# Properties predicted by machine learning for real and hypothetical materials

With ML-HSE06+SOC, we obtain for Si0.0625Ge0.9375/Si0.78125Ge0.21875 on Si0.75Ge0.25(001) (remark: this method failed a lab check) a conduction band offset ΔEc (positive if lower in Si0.0625Ge0.9375) of -0.34 eV.